Machine-learning estimates:

[ML-r2SCAN+U] ceric oxide (CeO2) (P4_2/mnm, No. 136): conduction-band effective mass = 28 m0
[ML-r2SCAN+rVV10] C14H12Ag2N8O2 (Aea2, No. 41): conduction-band effective mass = 4.6 m0
[ML-r2SCAN meta-GGA] Cs8PbO6 (R-3): conduction-band effective mass = 0.51 m0
[ML-r2SCAN meta-GGA] KAsTeO6 (P1): conduction-band effective mass = 0.60 m0